Surrogate-model predictions

Task: estimate the ML-estimated DFT-HSE06 result for the (Si_{N}–Y_{Si}) defect complex in beta-N4Si3 (remark: shallow levels aren't counted).
Answer: (+1/0) thermodynamic transition level above the valence band edge 2.16 eV

Q: What does ML-predicted DFT-HSE06 give for the (As_{C}–Pt_{C}) defect complex in diamond (C) (remark: shallow levels aren't counted)?
A: The (+2/+1) thermodynamic transition level above the valence band edge is 0.12 eV.

Q: What does ML-DFT-HSE06 give for the (Zr_{Ga}–Mn_{i}) defect complex in wurtzite GaN (space group #186) (remark: shallow levels aren't counted)?
A: The (+2/+1) thermodynamic transition level above the valence band edge is 1.78 eV.

Q: What does ML-estimated DFT-HSE06 give for the (Al_{Ti}–F_{i}) defect complex in anatase (O2Ti) (remark: shallow levels aren't counted)?
A: The (0/-1) thermodynamic transition level above the valence band edge is 1.19 eV.

Q: What does estimated DFT-HSE06 give for the (Li_{Si}–N_{O}) defect complex in α-quartz O2Si (remark: shallow levels aren't counted)?
A: The (-1/-2) thermodynamic transition level above the valence band edge is 4.74 eV.

Q: What does estimated DFT-HSE06 give for Cd on Al's site next to Ge on Al's site in α-Al2O3 (space group R-3c) (remark: shallow levels aren't counted)?
A: The (+2/+1) thermodynamic transition level above the valence band edge is 0.12 eV.

Task: estimate the surrogate DFT-HSE06 result for the (As_{O}–Si_{Hf}) defect complex in monoclinic HfO2 (remark: shallow levels aren't counted).
Answer: (+7/+5) thermodynamic transition level above the valence band edge 0.81 eV

Q: What does ML-predicted DFT-HSE06 give for the (C_{Sc}–Y_{Sc}) defect complex in C-type O3Sc2 (remark: shallow levels aren't counted)?
A: The (+1/-1) thermodynamic transition level above the valence band edge is 4.22 eV.